Learned estimates of DFT results for materials that may not exist (not simulated directly):

1. monolayer MoSSe (Se side down) on Sb(01-12): ML-r2SCAN+rVV10 rigid work of separation 0.4 J/m^2
2. single-layer GeS/Ru(10-10): ML-r2SCAN+rVV10 rigid work of separation 3.8 J/m^2